# Output of a DFT surrogate for real and hypothetical materials

Calculations on Ti4MgSr3O12 (P1) with ML-r2SCAN+U yield an electron effective mass of 0.94 mₑ. With ML-r2SCAN, we obtain for NbMoF5 (Imma) an electron effective mass of 3.5 mₑ. Calculations on NiNa4F6 (Cmcm) with ML-r2SCAN+U yield an electron effective mass of 20.2 mₑ. Calculations on Ba2RuH6 (Fm-3m) with ML-r2SCAN yield an electron effective mass of 0.93 mₑ. Calculations on Cr2InAgO8 (P-3) with ML-r2SCAN yield an electron effective mass of 3.2 mₑ. Calculations on cubic antiperovskite Sr3AsN with ML-r2SCAN+rVV10 yield an electron effective mass of 0.30 mₑ. Calculations on BaCo2F8 (C2/m) with ML-r2SCAN+rVV10 yield an electron effective mass of 33 mₑ. With ML-r2SCAN+U, we obtain for LaCoO4 (R-3m) an electron effective mass of 2.9 mₑ. Calculations on SnIn2SrCl6 (R3) with ML-r2SCAN+rVV10 yield an electron effective mass of 1.17 mₑ. With ML-r2SCAN+rVV10, we obtain for C16H20NbN8O6 (P-1) an electron effective mass of 11.8 mₑ. Calculations on SnZnSbP (Cc) with ML-r2SCAN+rVV10 yield an electron effective mass of 0.079 mₑ. Calculations on BeCs4Sb2 (Cmmm) with ML-r2SCAN+rVV10 yield an electron effective mass of 0.37 mₑ. With ML-r2SCAN+rVV10, we obtain for C11H10Cl2N2 (Cc) an electron effective mass of 5.9 mₑ. Calculations on H7Se4S4ClO (Cc) with ML-r2SCAN+rVV10 yield an electron effective mass of 1.55 mₑ. Calculations on AuPbVSr3O6 (P1) with ML-r2SCAN yield an electron effective mass of 1.56 mₑ. Calculations on Sr3SiO5 (I4/mcm) with ML-r2SCAN yield an electron effective mass of 0.47 mₑ. Calculations on SmKGeSe4 (P2_12_12_1) with ML-r2SCAN+rVV10 yield an electron effective mass of 1.02 mₑ. Calculations on GaSiAs (R-3m) with ML-HSE06 with spin-orbit coupling where it matters, over all directions yield an electron effective mass of 0.254 mₑ. With ML-r2SCAN+rVV10, we obtain for C8H8Cl2P4Cd (P-1) an electron effective mass of 3.2 mₑ. With ML-r2SCAN, we obtain for CaTlCoO3 (P2_1/m) an electron effective mass of 2.22 mₑ. With ML-r2SCAN+U, we obtain for MgNi(SeO3)2 (C2/c) an electron effective mass of 4.9 mₑ. Calculations on C14H23NO2 (P-1) with ML-r2SCAN+rVV10 yield an electron effective mass of 7.4 mₑ. Calculations on MoMgF8 (P2_1) with ML-r2SCAN+rVV10 yield an electron effective mass of 16.5 mₑ. Calculations on GaNaK2Te3 (Pnma) with ML-r2SCAN+rVV10 yield an electron effective mass of 0.67 mₑ. With ML-r2SCAN, we obtain for Ca5Bi2Mo2O12 (P-1) an electron effective mass of 1.73 mₑ. With ML-r2SCAN+rVV10, we obtain for K2SeS4 (C2/m) an electron effective mass of 0.74 mₑ. Calculations on Co2Fe3P2Cl22 (R-3m) with ML-r2SCAN+U+rVV10 yield an electron effective mass of 14.5 mₑ. Calculations on OsDy6O12 (R-3) with ML-r2SCAN yield an electron effective mass of 6.8 mₑ. Calculations on Mn2SrO4 (P2_1/m) with ML-r2SCAN+U yield an electron effective mass of 2.15 mₑ. Calculations on Ce2Si2O7 (C2/m) with ML-r2SCAN yield an electron effective mass of 12.1 mₑ. Calculations on KAsF6 (P-31c) with ML-r2SCAN yield an electron effective mass of 0.96 mₑ. Calculations on C2H2Ag2N8O5 (Pnna) with ML-r2SCAN+rVV10 yield an electron effective mass of 5.3 mₑ.